ML estimates for materials that may not exist (not calculations)

GaAs0.8125Sb0.1875/In0.1875Al0.625Ga0.1875P on AlAs0.875Sb0.125(001) was studied in ML-HSE06+SOC (remark: this method failed a lab check), where its valence band offset Ev(GaAs0.8125Sb0.1875) − Ev(In0.1875Al0.625Ga0.1875P) equals 0.9 eV.

the MgZnO (Mg content 18.75%)/In0.125Al0.3125Ga0.5625N interface grown on Al0.1875Ga0.8125N(10−10) was studied in ML-HSE06+SOC (remark: this method failed a lab check), where its valence band offset Ev(Mg0.1875Zn0.8125O) − Ev(In0.125Al0.3125Ga0.5625N) equals 0.0 eV.

the Ge/Al0.25Ga0.75As0.4375P0.5Sb0.0625 interface grown on GaAs(001) was studied in ML-HSE06+SOC (remark: this method failed a lab check), where its valence band offset Ev(Ge) − Ev(Al0.25Ga0.75As0.4375P0.5Sb0.0625) equals 0.8 eV.

the SiGe (Ge content 31.25%)/SiGe (Ge content 3.125%) interface grown on Si0.90625Ge0.09375(001) was studied in ML-HSE06+SOC (remark: this method failed a lab check), where its valence band offset Ev(Si0.6875Ge0.3125) − Ev(Si0.96875Ge0.03125) equals 0.3 eV.

Within ML-HSE06+SOC, the GaAsSb (Sb content 31.25%)/InAlAs (In content 31.25%) interface grown on ZnTe(001) (remark: this method failed a lab check) is found to have a valence band offset Ev(GaAs0.6875Sb0.3125) − Ev(In0.3125Al0.6875As) of 0.6 eV.

Within ML-HSE06+SOC, Cd0.1875Mg0.8125Te/Zn0.25Cd0.4375Mg0.3125Te on CdTe(001) (remark: this method failed a lab check) is found to have a valence band offset Ev(Cd0.1875Mg0.8125Te) − Ev(Zn0.25Cd0.4375Mg0.3125Te) of -0.4 eV.

Within ML-HSE06+SOC, the InGaP (In content 93.75%)/InAlAs (In content 25%) interface grown on In0.25Ga0.75As(001) (remark: this method failed a lab check) is found to have a valence band offset Ev(In0.9375Ga0.0625P) − Ev(In0.25Al0.75As) of 0.0 eV.

the Al0.625Ga0.375As0.3125P0.6875/In0.0625Al0.5625Ga0.375As0.4375Sb0.5625 interface grown on ZnTe(001) was studied in ML-HSE06+SOC (remark: this method failed a lab check), where its valence band offset Ev(Al0.625Ga0.375As0.3125P0.6875) − Ev(In0.0625Al0.5625Ga0.375As0.4375Sb0.5625) equals -0.4 eV.

Within ML-HSE06+SOC, MgSe/AlAs0.5625Sb0.4375 on GaAs(001) (remark: this method failed a lab check) is found to have a valence band offset Ev(MgSe) − Ev(AlAs0.5625Sb0.4375) of -2.1 eV.

Within ML-HSE06+SOC, Al0.125Ga0.875As/In0.3125Ga0.6875P on GaAs(001) (remark: this method failed a lab check) is found to have a valence band offset Ev(Al0.125Ga0.875As) − Ev(In0.3125Ga0.6875P) of 0.3 eV.

Within ML-HSE06+SOC, In0.6875Ga0.3125As/GaSb on InP(001) (remark: this method failed a lab check) is found to have a valence band offset Ev(In0.6875Ga0.3125As) − Ev(GaSb) of -0.8 eV.

the SiGe (Ge content 62.5%)/SiGe (Ge content 84.375%) interface grown on GaAs(001) was studied in ML-HSE06+SOC (remark: this method failed a lab check), where its valence band offset Ev(Si0.375Ge0.625) − Ev(Si0.15625Ge0.84375) equals -0.1 eV.

Within ML-HSE06+SOC, AlAs0.5P0.5/In0.0625Al0.9375As on In0.375Al0.625As(001) (remark: this method failed a lab check) is found to have a valence band offset Ev(AlAs0.5P0.5) − Ev(In0.0625Al0.9375As) of -0.1 eV.

Cd0.875Mg0.125Te/CdTe on Al0.1875Ga0.8125Sb(001) was studied in ML-HSE06+SOC (remark: this method failed a lab check), where its valence band offset Ev(Cd0.875Mg0.125Te) − Ev(CdTe) equals -0.1 eV.

Within ML-HSE06+SOC, the AlAs/InAlP (In content 75%) interface grown on GaAs(001) (remark: this method failed a lab check) is found to have a valence band offset Ev(AlAs) − Ev(In0.75Al0.25P) of 0.0 eV.

Within ML-HSE06+SOC, the InGaSb (In content 12.5%)/AlAsP (P content 37.5%) interface grown on InAs(001) (remark: this method failed a lab check) is found to have a valence band offset Ev(In0.125Ga0.875Sb) − Ev(AlAs0.625P0.375) of 1.0 eV.

Within ML-HSE06+SOC, GaAs/In0.25Al0.6875Ga0.0625As on GaAs(110) (remark: this method failed a lab check) is found to have a valence band offset Ev(GaAs) − Ev(In0.25Al0.6875Ga0.0625As) of 0.2 eV.

Within ML-HSE06+SOC, the AlAsP (P content 81.25%)/In0.0625Al0.9375As0.625P0.375 interface grown on AlAs0.5P0.5(001) (remark: this method failed a lab check) is found to have a valence band offset Ev(AlAs0.1875P0.8125) − Ev(In0.0625Al0.9375As0.625P0.375) of -0.3 eV.

the HgZnSe (Hg content 25%)/MgS interface grown on Si0.125Ge0.875(110) was studied in ML-HSE06+SOC (remark: this method failed a lab check), where its valence band offset Ev(Hg0.25Zn0.75Se) − Ev(MgS) equals 1.9 eV.

Within ML-HSE06+SOC, the AlAsP (P content 18.75%)/AlGaAs (Al content 75%) interface grown on GaAs(001) (remark: this method failed a lab check) is found to have a valence band offset Ev(AlAs0.8125P0.1875) − Ev(Al0.75Ga0.25As) of -0.2 eV.

Within ML-HSE06+SOC, the SiGe (Ge content 65.625%)/GaPSb (Sb content 25%) interface grown on Ge(110) (remark: this method failed a lab check) is found to have a valence band offset Ev(Si0.34375Ge0.65625) − Ev(GaP0.75Sb0.25) of 0.3 eV.

the InGaAs (In content 87.5%)/In0.5625Al0.4375As0.75Sb0.25 interface grown on In0.5Al0.5As(001) was studied in ML-HSE06+SOC (remark: this method failed a lab check), where its valence band offset Ev(In0.875Ga0.125As) − Ev(In0.5625Al0.4375As0.75Sb0.25) equals -0.1 eV.

the AlP/AlGaP (Al content 25%) interface grown on GaAs(001) was studied in ML-HSE06+SOC (remark: this method failed a lab check), where its valence band offset Ev(AlP) − Ev(Al0.25Ga0.75P) equals -0.5 eV.

Hg0.375Mg0.625S0.8125Te0.1875/Zn0.0625Mg0.9375Se on InP(001) was studied in ML-HSE06+SOC (remark: this method failed a lab check), where its valence band offset Ev(Hg0.375Mg0.625S0.8125Te0.1875) − Ev(Zn0.0625Mg0.9375Se) equals 0.6 eV.

Within ML-HSE06+SOC, the MgS0.375Se0.3125Te0.3125/MgSeTe (Te content 6.25%) interface grown on InP(110) (remark: this method failed a lab check) is found to have a valence band offset Ev(MgS0.375Se0.3125Te0.3125) − Ev(MgSe0.9375Te0.0625) of 0.4 eV.

Within ML-HSE06+SOC, the SiGe (Ge content 53.125%)/InGaP (In content 43.75%) interface grown on Ge(110) (remark: this method failed a lab check) is found to have a valence band offset Ev(Si0.46875Ge0.53125) − Ev(In0.4375Ga0.5625P) of 0.7 eV.

Within ML-HSE06+SOC, In0.3125Ga0.6875As0.875P0.125/Al0.75Ga0.25As0.4375Sb0.5625 on InAs(110) (remark: this method failed a lab check) is found to have a valence band offset Ev(In0.3125Ga0.6875As0.875P0.125) − Ev(Al0.75Ga0.25As0.4375Sb0.5625) of 0.0 eV.

the ZnCdS (Zn content 31.25%)/ZnCdS (Zn content 62.5%) interface grown on ZnSe(001) was studied in ML-HSE06+SOC (remark: this method failed a lab check), where its valence band offset Ev(Zn0.3125Cd0.6875S) − Ev(Zn0.625Cd0.375S) equals 0.0 eV.

the InGaAs (In content 81.25%)/In0.1875Al0.8125As0.9375Sb0.0625 interface grown on InP(001) was studied in ML-HSE06+SOC (remark: this method failed a lab check), where its valence band offset Ev(In0.8125Ga0.1875As) − Ev(In0.1875Al0.8125As0.9375Sb0.0625) equals 0.3 eV.

Within ML-HSE06+SOC, the CdS0.625Se0.1875Te0.1875/GaAsSb (Sb content 18.75%) interface grown on InP(001) (remark: this method failed a lab check) is found to have a valence band offset Ev(CdS0.625Se0.1875Te0.1875) − Ev(GaAs0.8125Sb0.1875) of -1.0 eV.

AlAs0.625P0.375/GaP0.6875Sb0.3125 on GaAs(001) was studied in ML-HSE06+SOC (remark: this method failed a lab check), where its valence band offset Ev(AlAs0.625P0.375) − Ev(GaP0.6875Sb0.3125) equals -0.9 eV.

the In0.25Ga0.75As0.9375P0.0625/InAlAs (In content 87.5%) interface grown on GaP0.8125Sb0.1875(110) was studied in ML-HSE06+SOC (remark: this method failed a lab check), where its valence band offset Ev(In0.25Ga0.75As0.9375P0.0625) − Ev(In0.875Al0.125As) equals -0.2 eV.